Learned estimates of DFT results for possibly hypothetical materials.

Li2Ga2TiGeO8 in Pnma, #62 by ML-r2SCAN -> electronic dielectric constant 3.76
CsAg2RbNbO3F3 in I4mm, #107 by ML-r2SCAN -> r2SCAN high-frequency relative permittivity 3.45
C9H15NO7S in R3c by ML-HSE06 -> electronic dielectric constant 2.39
Y2FeSbO7 in Imma, #74 by ML-HSE06 -> electronic dielectric constant 4.19
Hf4Ti7SnO24 in P42/mnm, #136 by ML-HSE06 -> electronic dielectric constant 5.14
Th2HfO6 in Immm, #71 by ML-r2SCAN -> electronic dielectric constant 4.60
Al4Fe2Ni3O12 in Cmc21, #36 by ML-r2SCAN+U and HSE06 -> electronic dielectric constant 3.90
Sr2LaNdI2O4 in Cmcm, #63 by ML-r2SCANh -> electronic dielectric constant 3.80
In6TeSe2S3 in R3m, #160 by ML-r2SCAN -> electronic dielectric constant 7.15
C14H15N5O4 in P-1, #2 by ML-HSE06 -> electronic dielectric constant 2.93
LaTiSbO6 in P312, #149 by ML-HSE06 -> electronic dielectric constant 3.94
GeSN2 in Pna21, #33 by ML-r2SCAN -> electronic dielectric constant 4.52
Sn3Te2Se in Cmc21, #36 by ML-HSE06 -> electronic dielectric constant 18.9
Mg2Bi2O2S3 in C2/m, #12 by ML-HSE06 -> electronic dielectric constant 7.35
NaTaO3 (sodium metatantalate) in R-3c, #167 by ML-HSE06 -> electronic dielectric constant 4.35
Li2ThAs2 in P-3m1 by ML-r2SCAN -> electronic dielectric constant 10.0